{"compound": "amorphous As54In40Zn6 oxide", "method": "ML-DFT (r2SCAN)", "remark": "a learned potential made the glass", "dielectric constant κ (static)": 11.7}
{"compound": "amorphous Cu56Ir23Si21 oxide", "method": "ML-DFT (r2SCAN)", "remark": "a learned potential made the glass", "dielectric constant κ (static)": 11.0}
{"compound": "melt-quenched amorphous YSbTe (atomic ratio Y:Sb:Te = 18:25:57)", "method": "ML-DFT (r2SCAN)", "remark": "a learned potential made the glass", "dielectric constant κ (static)": 30.8}
{"compound": "melt-quenched amorphous GeAsSe (atomic ratio Ge:As:Se = 36:9:55)", "method": "ML-DFT (r2SCAN)", "remark": "a learned potential made the glass", "dielectric constant κ (static)": 12.8}
{"compound": "a-Te-Ti-Zr-O (cation ratio Te:Ti:Zr = 66:30:4)", "method": "ML-DFT (r2SCAN)", "remark": "a learned potential made the glass", "dielectric constant κ (static)": 23.6}
{"compound": "melt-quenched amorphous InSbSe (atomic ratio In:Sb:Se = 24:24:52)", "method": "ML-DFT (r2SCAN)", "remark": "a learned potential made the glass", "dielectric constant κ (static)": 29.9}
{"compound": "melt-quenched amorphous Al19.4Hf10.6Si4Zr2.6O63.4", "method": "ML-DFT (r2SCAN)", "remark": "a learned potential made the glass", "dielectric constant κ (static)": 11.8}
{"compound": "melt-quenched amorphous Hf21.4Ca8.1Ta5.6O64.9", "method": "ML-DFT (r2SCAN)", "remark": "a learned potential made the glass", "dielectric constant κ (static)": 17.6}
{"compound": "melt-quenched amorphous Hf28.1Sr6.6Sc1.8O59.7N3.8", "method": "ML-DFT (r2SCAN)", "remark": "a learned potential made the glass", "dielectric constant κ (static)": 17.9}
{"compound": "melt-quenched amorphous Si36Al5.4O15.8N42.8", "method": "ML-DFT (r2SCAN)", "remark": "a learned potential made the glass", "dielectric constant κ (static)": 7.8}
{"compound": "amorphous Ge44P9S47", "method": "ML-DFT (r2SCAN)", "remark": "a learned potential made the glass", "dielectric constant κ (static)": 16.7}
{"compound": "melt-quenched amorphous La30.3Si8.1O61.6", "method": "ML-DFT (r2SCAN)", "remark": "a learned potential made the glass", "dielectric constant κ (static)": 21.7}
{"compound": "amorphous B41Si25Ag34", "method": "ML-DFT (r2SCAN)", "remark": "a learned potential made the glass", "dielectric constant κ (static)": 19.2}
{"compound": "melt-quenched amorphous In13.1Sn11.7Zr7.8Ge2.8O64.5", "method": "ML-DFT (r2SCAN)", "remark": "a learned potential made the glass", "dielectric constant κ (static)": 16.3}
{"compound": "amorphous S94Ge6 oxide", "method": "ML-DFT (r2SCAN)", "remark": "a learned potential made the glass", "dielectric constant κ (static)": 6.16}
{"compound": "amorphous Al45Hf35Zr20 oxide", "method": "ML-DFT (r2SCAN)", "remark": "a learned potential made the glass", "dielectric constant κ (static)": 15.5}
{"compound": "melt-quenched amorphous Ge27.7Si5.7O66.7", "method": "ML-DFT (r2SCAN)", "remark": "a learned potential made the glass", "dielectric constant κ (static)": 5.24}
{"compound": "melt-quenched amorphous TiSbTeS (atomic ratio Ti:Sb:Te:S = 23:28:31:18)", "method": "ML-DFT (r2SCAN)", "remark": "a learned potential made the glass", "dielectric constant κ (static)": 32.5}
{"compound": "melt-quenched amorphous B30.5Zn11.9O57.6", "method": "ML-DFT (r2SCAN)", "remark": "a learned potential made the glass", "dielectric constant κ (static)": 6.06}
{"compound": "melt-quenched amorphous Hf21.4Si7.4Al6.2Zr3.9O34.2N26.9", "method": "ML-DFT (r2SCAN)", "remark": "a learned potential made the glass", "dielectric constant κ (static)": 18.5}
{"compound": "melt-quenched amorphous Al26.9Hf13.2O46.1N13.8", "method": "ML-DFT (r2SCAN)", "remark": "a learned potential made the glass", "dielectric constant κ (static)": 13.1}
{"compound": "melt-quenched amorphous In22.1Ga10.1Sn6.6O61.3", "method": "ML-DFT (r2SCAN)", "remark": "a learned potential made the glass", "dielectric constant κ (static)": 14.9}
{"compound": "melt-quenched amorphous W13.7La10.2Al7.9O68.2", "method": "ML-DFT (r2SCAN)", "remark": "a learned potential made the glass", "dielectric constant κ (static)": 13.2}
{"compound": "melt-quenched amorphous Hf17.7Al12.4Ti3.2Si2.1O64.6", "method": "ML-DFT (r2SCAN)", "remark": "a learned potential made the glass", "dielectric constant κ (static)": 14.8}
{"compound": "amorphous Si34Zr26B20Ge20 oxide", "method": "ML-DFT (r2SCAN)", "remark": "a learned potential made the glass", "dielectric constant κ (static)": 7.23}
{"compound": "amorphous S37P63", "method": "ML-DFT (r2SCAN)", "remark": "a learned potential made the glass", "dielectric constant κ (static)": 6.85}
{"compound": "melt-quenched amorphous Zr28Si5.3O66.7", "method": "ML-DFT (r2SCAN)", "remark": "a learned potential made the glass", "dielectric constant κ (static)": 19.9}
{"compound": "amorphous Ga84Ti12Fe4 oxide", "method": "ML-DFT (r2SCAN)", "remark": "a learned potential made the glass", "dielectric constant κ (static)": 12.6}
{"compound": "melt-quenched amorphous Sn28.9Al3.1Zn2.8O65.2", "method": "ML-DFT (r2SCAN)", "remark": "a learned potential made the glass", "dielectric constant κ (static)": 14.3}
{"compound": "melt-quenched amorphous Al29.8B11.6O51.6N7", "method": "ML-DFT (r2SCAN)", "remark": "a learned potential made the glass", "dielectric constant κ (static)": 7.42}
{"compound": "amorphous Ge20Sb23Se57", "method": "ML-DFT (r2SCAN)", "remark": "a learned potential made the glass", "dielectric constant κ (static)": 19.2}
{"compound": "melt-quenched amorphous SeS (atomic ratio Se:S = 41:59)", "method": "ML-DFT (r2SCAN)", "remark": "a learned potential made the glass", "dielectric constant κ (static)": 5.87}